# Machine-learning estimates (not simulated directly)

[ML-r²SCAN] Mg2HgZnS4 (I-42m): effective mass (holes) = 1.18 m_e